Q: What does ML-r²SCAN with HSE06 band edges give for CuGa2/InAlAs2 (001) (remark: this method failed a lab check)?
A: The Schottky barrier height for electrons is 0.64 eV.

Task: estimate the ML-r²SCAN+U and HSE06 result for tetragonal Mo1 S12 Sb4 (space group No. 139).
Answer: clamped-ion dielectric permittivity ε(∞) 8.6

Task: estimate the ML-r²SCAN+rVV10 result for triclinic C9H10Cl2F2O3 (space group No. 2).
Answer: electron effective mass 7.6 m0

Q: What does ML-r2SCAN give for ZrGe2/InAlAs2 (110)?
A: The interface energy is 0.58 J/m2.

Q: What does ML-RPBE give for a (001) slab of monoclinic C29 Hf22 (space group No. 12)?
A: The Cl adsorption energy (RPBE) is -0.82 eV.

Task: estimate the ML-r2SCAN result for cubic Ca2 Ge5 La1 Ti1 (space group No. 223).
Answer: ħω_p 2.99 eV

Task: estimate the ML-r2SCAN result for SrRh2ZnGa (space group Imm2).
Answer: formation energy per atom -0.55 eV/atom

Q: What does ML-r2SCAN give for monoclinic Fe1 Rh1 Sn2 (space group No. 12)?
A: The predicted band-gap energy is 0.00 eV.

Q: What does ML-r²SCAN+rVV10 give for amorphous Se52In33Ge15 (remark: a learned potential made the glass)?
A: The formation energy is -0.40 eV/atom.

Q: What does ML-r²SCAN+rVV10 give for hexagonal Zr5Al3C (10-10) on cubic La2O3 (110) (remark: this method failed a lab check)?
A: The work of separation W_sep is 1.55 J/m2.

Task: estimate the ML-r2SCAN result for ScO(NO3) (space group I4).
Answer: clamped-ion permittivity ε∞ computed with the r2SCAN functional 3.03

Q: What does ML-PBEsol give for the (114) surface of Ca3La2Co2Nb2As2N6S (space group I4/mmm)?
A: The surface energy is 1.14 J/m2.